Output of a DFT surrogate for real and hypothetical materials (not simulated directly)

- glassy SiMgO<sub>x</sub>N<sub>y</sub> (Si:Mg = 72:28, O:N = 60:40): ML-r²SCAN (remark: a learned potential made the glass) energy of formation (E<sub>form</sub>) -2.11 eV/atom
- GeSb<sub>2</sub>O<sub>7</sub> (P4<sub>2</sub>/m), (1 0 1) slab: ML-r²SCAN ionization potential 7.92 eV
- VFe<sub>3</sub>Ge<sub>9</sub>Ir<sub>18</sub> (I-4m2): ML-r²SCAN predicted E<sub>gap</sub> 0.00 eV
- C<sub>22</sub>H<sub>14</sub>N<sub>2</sub> (P-1): ML-TASK predicted E<sub>gap</sub> 2.84 eV